Estimates for ideal, clean interfaces

Task: estimate the estimated r2SCAN+rVV10 result for Mo5Si3(110) (I4/mcm) on top of RbSmO2(10-14) (R-3m) (remark: this method failed a lab check: work of separation).
Answer: interfacial work of separation 1.3 J/m²

Task: estimate the estimated r2SCAN+rVV10 result for P4/mmm PdHg(101) on Pbam Ru5Si3(100).
Answer: interfacial work of separation 2.84 J/m²

Task: estimate the estimated r2SCAN+rVV10 result for TiO(20-1) (C2/m) on top of NbSi2(10-10) (P6222).
Answer: interfacial work of separation 2.43 J/m²

Q: What does estimated r2SCAN+rVV10 give for P63/mmc Ta2AlC(0001) on Pm-3m HoTl(111)?
A: The interfacial work of separation is 3.24 J/m².

Q: What does estimated r2SCAN+rVV10 give for CoPt(001) (P4/mmm) on top of YSi2(10-11) (P6/mmm)?
A: The interfacial work of separation is 3.9 J/m².

Q: What does estimated r2SCAN+rVV10 give for YB6(110) (Pm-3m) on top of Ba2NF(10-14) (R-3m) (remark: this method failed a lab check: work of separation)?
A: The interfacial work of separation is 2.5 J/m².

Q: What does estimated r2SCAN+rVV10 give for NiSi2(110) (Fm-3m) on top of K3OI(110) (Pm-3m) (remark: this method failed a lab check: work of separation)?
A: The interfacial work of separation is 0.47 J/m².

Q: What does estimated r2SCAN+rVV10 give for Ce(111) on W-ended WC(0001) (tungsten carbide structure) (remark: this method has passed no lab check, and failed one on pairs that react)?
A: The interfacial work of separation is 3.58 J/m².

Task: estimate the estimated r2SCAN+rVV10 result for ZnAl2Te4(100) (I-4) on top of AlSb(100) (F-43m).
Answer: interfacial work of separation 1.12 J/m²

Q: What does estimated r2SCAN+rVV10 give for PrCd(111) (Pm-3m) on top of Al2TiO5(010) (Cmcm) (remark: this method failed a lab check: work of separation)?
A: The interfacial work of separation is 1.28 J/m².

Q: What does estimated r2SCAN+rVV10 give for RbDyS2(10-14) (R-3m) on top of CaIn2P2(10-10) (P63/mmc)?
A: The interfacial work of separation is 0.73 J/m².

Q: What does estimated r2SCAN+rVV10 give for Pm-3m TmAu(111) on Fm-3m TbN(100) (remark: this method failed a lab check: work of separation)?
A: The interfacial work of separation is 1.89 J/m².

Q: What does estimated r2SCAN+rVV10 give for Ir3Si(101) (I4/mcm) on top of GdAlO3(110) (Pnma) (remark: this method failed a lab check: work of separation)?
A: The interfacial work of separation is 1.73 J/m².

Q: What does estimated r2SCAN+rVV10 give for Co2MnSi(110) (Fm-3m) on top of LaCuOS(102) (P4/nmm) (remark: this method failed a lab check: work of separation)?
A: The interfacial work of separation is 1.54 J/m².

Q: What does estimated r2SCAN+rVV10 give for AlP(100) (F-43m) on top of La2O2S(01-11) (P-3m1)?
A: The interfacial work of separation is 1.16 J/m².

Q: What does estimated r2SCAN+rVV10 give for Fm-3m ScSe(100) on Im-3m Ta(110)?
A: The interfacial work of separation is 2.32 J/m².

Q: What does estimated r2SCAN+rVV10 give for CuAl2(110) (I4/mcm) on top of Ru5Si3(100) (Pbam)?
A: The interfacial work of separation is 4.25 J/m².

Q: What does estimated r2SCAN+rVV10 give for CuI(110) (F-43m) on top of LaLuO3(100) (Pnma)?
A: The interfacial work of separation is 0.92 J/m².

Task: estimate the estimated r2SCAN+rVV10 result for Cu3Au(111) on Si-ended W5Si3(110) (W5Si3 structure) (remark: this method has passed no lab check, and failed one on pairs that react).
Answer: interfacial work of separation 2.71 J/m²

Q: What does estimated r2SCAN+rVV10 give for Mo3Te4(01-12) (R-3) on top of V(111) (Im-3m)?
A: The interfacial work of separation is 2.73 J/m².

Task: estimate the estimated r2SCAN+rVV10 result for TaNi2(001) (I4/mmm) on top of KCl(100) (Fm-3m) (remark: this method failed a lab check: work of separation).
Answer: interfacial work of separation 0.49 J/m²

Task: estimate the estimated r2SCAN+rVV10 result for LuRh2(111) (Fd-3m) on top of YMg(100) (Pm-3m).
Answer: interfacial work of separation 3.74 J/m²

Q: What does estimated r2SCAN+rVV10 give for In6S7(100) (P21/m) on top of Ca2AsI(0001) (R-3m)?
A: The interfacial work of separation is 0.26 J/m².

Task: estimate the estimated r2SCAN+rVV10 result for Cmcm TiSi2(010) on Pmmn Ag3Sn(001).
Answer: interfacial work of separation 2.16 J/m²